Estimates, from a fitted model

Columns: ML-estimated formation enthalpy per atom [eV/at.]; ML-estimated linear thermal expansion coefficient [10⁻⁶/K]
CaNd2Te4, -1.70, 12.4
Ca5Sn3, -0.71, 18.2
Ba0.9Ga0.1O, -2.82, 15.5
Cd2Fe4SiO10, -1.86, 7.7
Ca4OBr6 (P63mc, #186), -2.54, 26.3
CeH0.92I2, -1.52, 21.5
ZnGe4, 0.03, 11.3
GdAsSe4, -0.91, 13.5